Compound & Symmetry & Case & Theory & Remark & Result \\
\hline
orthorhombic intermetallic V$_{3}$Tc$_{2}$Al & Cmmm, no. 65 & (0 1 0) slab & ML-r2SCAN meta-GGA & - & surface energy 2.71 J/m2 \\
Mg2TaN3 & Cmc21 & N vacancy & ML-r2SCAN with HSE06 band edges & further charges may be stable & transition level above valence band (0/-1) 3.76 eV \\